ML estimates for materials that may not exist (not simulated directly)

ML-r2SCAN gives the neutral Pd vacancy in orthorhombic Pd5Tl3 (Pbcm) (palladium-rich environment) a defect formation enthalpy ΔHf of 0.3 eV. ML-r2SCAN predicts that the neutral Hf vacancy in orthorhombic Cr3Hf (Immm) (hafnium-rich environment) has a defect formation enthalpy ΔHf of 3.4 eV. ML-r2SCAN+rVV10 gives the neutral Cr vacancy in monoclinic Cr5Te8 (C2/m) (chromium-rich environment) a defect formation enthalpy ΔHf of 1.9 eV. ML-r2SCAN+rVV10 gives a neutral Te vacancy in In6Te3Se2S4 (P4/mmm) (Te-rich) a defect formation enthalpy ΔHf of 1.3 eV. ML-r2SCAN gives a neutral Zn vacancy in Cu32Zn17 (I4/mcm) (Zn-rich) a defect formation enthalpy ΔHf of 0.9 eV. ML-r2SCAN gives the neutral O vacancy in triclinic Na26YNb7O32 (P1) (oxygen-rich environment) a defect formation enthalpy ΔHf of 5.9 eV. ML-r2SCAN gives a neutral N vacancy in Ge3CrN3 (P63/m) (N-rich) a defect formation enthalpy ΔHf of 1.5 eV. ML-r2SCAN predicts that the neutral O vacancy in pyrochlore Lu2Ru2O7 (oxygen-rich environment) has a defect formation enthalpy ΔHf of 3.9 eV.